ML-DFT-HSE06 predicts that the (11-2) surface of YBeSiO4(OH) (P21/c) (from the bulk band edges) has a valence band maximum below the vacuum level of 8.1 eV.

ML-DFT-HSE06 predicts that the (111) surface of LiSc3Mn10O23 (P21/c) (from the bulk band edges) has a valence band maximum below the vacuum level of 7.1 eV.

ML-DFT-r2SCAN gives Mg7BeCdS9 (#5) a conduction-band effective mass of 0.3 mₑ.

ML-DFT-r2SCAN gives a (221)-oriented YZr2Si2 surface (#127) a surface energy per unit area of 1.8 J/m².

ML-DFT-r2SCAN predicts that Ti2Ni4Ga3 (C2/m) has an intrinsic resistivity at 300 K of 59 uOhm cm.

ML-r2SCAN+rVV10 gives IrNb4Se10 (#2) a formation energy of -0.9 eV atom⁻¹.

ML-r2SCAN+rVV10 gives the dilute limit of P doping in antimony (#166) a ΔH_sol (elemental solute reference) of 0.4 eV.

ML-DFT-r2SCAN gives the molybdenum mononitride/4H-SiC(000-1) contact an interface energy of -2.8 J/m².

ML-DFT-r2SCAN gives URu2Si2 (#139) a predicted band gap Eg of 0.0 eV.

ML-r2SCAN+rVV10 predicts that Ho5Fe2Ni5Bi7Sb4 (#127) has a K0 of 85 GPa.

ML-r2SCAN+rVV10 with HSE06 band edges gives trigonal BaMg2Bi2(0001)/tetragonal barium titanate (110), coincidence cell 2 a band offset VBM(BaMg2Bi2) − VBM(BaTiO3) of 3.6 eV.

ML-r2SCAN+D3 gives a-Ge–As–Sb–Te–Se (14 at.% Ge, 14 at.% As, 10 at.% Sb, 54 at.% Te and 8 at.% Se) (remark: a learned potential made the glass) a formation energy per atom of 0.0 eV atom⁻¹.

an ML model of a dielectric-dependent hybrid + SOC predicts that a BaxSr1−xZrO3 (x = 0.5)/potassium tantalate heterostructure, pseudomorphic on SrZr0.5Sn0.5O3(001) (remark: this method failed a lab check) has a band offset CBM(KTaO3) − CBM(Ba0.5Sr0.5ZrO3) of -1.5 eV.

ML-r2SCAN+rVV10 predicts that a (110)-oriented CsAs2S4 surface (#2) has a surface energy per unit area of 0.3 J/m².

ML-r2SCAN+rVV10 gives a (110)-oriented lithium gallium telluride surface (#122) (from the bulk band edges) a valence band maximum below the vacuum level of 5.6 eV.

ML-r2SCAN+rVV10 predicts that NbNi3Sn3Sb3P3 (#8) has a formation energy of -0.3 eV atom⁻¹.

ML-r2SCAN+rVV10 with HSE06 band edges predicts that molybdenum(110)/polar orthorhombic hafnia-structured zirconia(210) has a φBn of 1.6 eV.

an ML model of the study of a defect (r2SCAN, against HSE06's band edges) gives interstitial Ru in BaSrO2 (P3121) (remark: further charges may be stable) a defect formation energy at mid-gap under the most favorable growth conditions of 3.6 eV.

ML-DFT-HSE06 gives the (100) surface of Li2ZrF6 (C2/c) (from the bulk band edges) a valence band maximum below the vacuum level of 10.4 eV.

ML-DFT-r2SCAN predicts that the (301) surface of TiSi4 (I4/m) has a surface energy per unit area of 1.2 J/m².

ML-r2SCAN+rVV10 predicts that a-Zn0.38Si0.34Ga0.28Ox (remark: a learned potential made the glass) has a formation energy per atom of -2.3 eV atom⁻¹.

ML-r2SCAN+rVV10 with HSE06 band edges gives rhombohedral Ti8C5(0001)/orthorhombic Si2CN4(100) (remark: this method failed a lab check) a φBn of 2.7 eV.

ML-DFT-r2SCAN gives Ba3Ni4Ga4 (I-43m) a predicted band gap Eg of 0.0 eV.

ML-HSE06 + SOC predicts that an In0.875Al0.0625Ga0.0625P/In0.375Ga0.625As0.75Sb0.25 heterostructure, pseudomorphic on AlAs0.375Sb0.625(001) (remark: this method failed a lab check) has a band offset VBM(In0.875Al0.0625Ga0.0625P) − VBM(In0.375Ga0.625As0.75Sb0.25) of -0.6 eV.

ML-DFT-r2SCAN gives a (001)-oriented CuAu-ordered copper indium diselenide surface a valence band maximum below the vacuum level of 5.1 eV.

ML-DFT-HSE06 predicts that a Mn-for-Na substitution in Na6SiO4(SeO4) (#141) (remark: further charges may be stable) has a (+1/0) donor level above the valence band of 3.5 eV.

ML-DFT-r2SCAN predicts that LaZrAlZnSn4 (P4/nmm) has a K0 of 73 GPa.

ML-r2SCAN and r2SCAN+rVV10 gives Ba2SiSe4 (#201) an electronic dielectric constant of 5.3.

an ML model of the study of adsorption in HSE06 (starting from r2SCAN's structures) predicts that a (112)-oriented YSc(AsO4)2 surface (#119) has an E_ads of OH (HSE06) of 1.5 eV.

ML-DFT-r2SCAN predicts that a neutral Hf-site vacancy in Hf5Co4In (#123) (Hf-rich) has a formation enthalpy of 2.2 eV.

ML-DFT-r2SCAN predicts that a (11-20)-oriented Li2ScHfN3 surface (#160) has a valence band maximum below the vacuum level of 3.8 eV.

ML-r2SCAN+rVV10 gives Rb2Y2PaSe6 (#12) a conduction-band effective mass of 1.8 mₑ.